Rough figures, taken from calculations and perturbed at random

With approximate HSE06, we obtain for calcium replacing a hafnium atom next to a N_O substitution in monoclinic HfO2 a binding energy (positive if they attract) (Fermi level at mid-gap) of -0.95 eV.